Estimates for ideal, clean interfaces

P63/mmc Mg(0001) on P6/mmm La10Si8O3(10-10) by ML-predicted r2SCAN+rVV10 -> work of separation 1.3 J/m²
Im-3m V(110) on P42/mnm MgF2(100) by ML-predicted r2SCAN+rVV10 (remark: this method failed a lab check: work of separation) -> work of separation 0.8 J/m²
Si$_2$CN$_4$(100) (Aea2)/HgCdO$_2$(100) (C2/m) stack by ML-predicted r2SCAN+rVV10 -> work of separation 1.3 J/m²
MnPt(110) (P4/mmm)/Cr$_2$AlC(0001) (P6$_3$/mmc) stack by ML-predicted r2SCAN+rVV10 -> work of separation 4.8 J/m²
Rh$_2$P(111) (Fm$\bar{3}$m)/MgBe$_2$N$_2$(0001) (P$\bar{3}$m1) stack by ML-predicted r2SCAN+rVV10 (remark: this method failed a lab check: work of separation) -> work of separation 1 J/m²
Im-3m W(110) on I4/mmm ZrH2(101) by ML-predicted r2SCAN+rVV10 -> work of separation 3.6 J/m²
P63/mmc Dy(0001) on P-3m1 Tm2O2S(01-11) by ML-predicted r2SCAN+rVV10 (remark: this method failed a lab check: work of separation) -> work of separation 2.1 J/m²
Pm-3m ScPd3(100) on I41md NbP(103) by ML-predicted r2SCAN+rVV10 -> work of separation 3.1 J/m²
Ibam Ti6Ge5(010) on Fm-3m Cs2TeBr6(100) by ML-predicted r2SCAN+rVV10 (remark: this method failed a lab check: work of separation) -> work of separation 0.4 J/m²
Sc$_5$Si$_3$(0001) (P6$_3$/mcm)/K$_2$O(111) (Fm$\bar{3}$m) stack by ML-predicted r2SCAN+rVV10 (remark: this method failed a lab check: work of separation) -> work of separation 1.8 J/m²
HfMo$_2$(110) (Fd$\bar{3}$m)/InAs(110) (F$\bar{4}$3m) stack by ML-predicted r2SCAN+rVV10 (remark: this method failed a lab check: work of separation) -> work of separation 2.7 J/m²
ScSb(100) (Fm$\bar{3}$m)/Rb$_2$Te(110) (Fm$\bar{3}$m) stack by ML-predicted r2SCAN+rVV10 (remark: this method failed a lab check: work of separation) -> work of separation 0.4 J/m²
ErSb(100) (Fm$\bar{3}$m)/Zr$_3$GeO$_8$(001) (I$\bar{4}$2m) stack by ML-predicted r2SCAN+rVV10 (remark: this method failed a lab check: work of separation) -> work of separation 1.1 J/m²
IrSi(101) (Pnma)/TaO$_2$(100) (P4$_2$/mnm) stack by ML-predicted r2SCAN+rVV10 -> work of separation 1.6 J/m²
ThN(100) (Fm$\bar{3}$m)/Ta$_3$S$_2$(010) (Aem2) stack by ML-predicted r2SCAN+rVV10 -> work of separation 1.5 J/m²
HfC(100) (Fm$\bar{3}$m)/Zr$_2$Ni(101) (I4/mcm) stack by ML-predicted r2SCAN+rVV10 -> work of separation 3.1 J/m²
Hf$_3$Ge(110) (P4$_2$/n)/NdRhO$_3$(100) (Pnma) stack by ML-predicted r2SCAN+rVV10 (remark: this method failed a lab check: work of separation) -> work of separation 5.6 J/m²
CdS(0001)A (P6$_3$mc)/SrCaGe(001) (Pnma) stack by ML-predicted r2SCAN+rVV10 -> work of separation 1.4 J/m²
Cmcm VB(010) on P213 CoSi(100) by ML-predicted r2SCAN+rVV10 -> work of separation 4.9 J/m²
Ag(100) (Fm$\bar{3}$m)/Cu$_3$NbSe$_4$(100) (P$\bar{4}$3m) stack by ML-predicted r2SCAN+rVV10 (remark: this method failed a lab check: work of separation) -> work of separation 1.1 J/m²
Sn(101) (I4$_1$/amd)/MoGe$_2$(001) (Pnma) stack by ML-predicted r2SCAN+rVV10 -> work of separation 2.3 J/m²
Ca$_2$Nb$_2$O$_7$(110) (Fd$\bar{3}$m)/ZnTe(110) (F$\bar{4}$3m) stack by ML-predicted r2SCAN+rVV10 -> work of separation 0.3 J/m²
Pm-3m LuPd(110) on P63/mmc Zr(10-11) by ML-predicted r2SCAN+rVV10 -> work of separation 2.8 J/m²
Cr(100) (Im$\bar{3}$m)/Pt$_3$Ge(211) (I4/mcm) stack by ML-predicted r2SCAN+rVV10 -> work of separation 4.2 J/m²